The (11-21) surface of FeAl2Si (P63/mmc) was studied in ML-r²SCAN, where its surface energy σ equals 1.50 J m⁻².
Within ML-r²SCAN, the Ba₁₃La₂Ti₁₆O₄₈ (11-20) surface (R3m, no. 160) is found to have a surface energy σ of 1.18 J m⁻².
Within ML-r2SCAN+rVV10, the Ag₂ScBS₄ (100) surface (I-4, no. 82) is found to have a surface energy σ of 0.60 J m⁻².
The (110) surface of SrLa8 (I4/mmm) was studied in ML-r²SCAN, where its surface energy σ equals 0.66 J m⁻².
Within ML-r2SCAN+rVV10, the RbPb₂Mn₂ (103) surface (I4/mmm, no. 139) is found to have a surface energy σ of 0.53 J m⁻².
The (421) surface of VRu2Zn (P4/mmm) was studied in ML-r²SCAN, where its surface energy σ equals 2.55 J m⁻².
the Zr₅BeBi₃ (21-30) surface (P6₃/mcm, no. 193) was studied in ML-r2SCAN+rVV10, where its surface energy σ equals 1.40 J m⁻².
the Rb₂CeO₃ (10-1) surface (C2/m, no. 12) was studied in ML-r²SCAN, where its surface energy σ equals 0.40 J m⁻².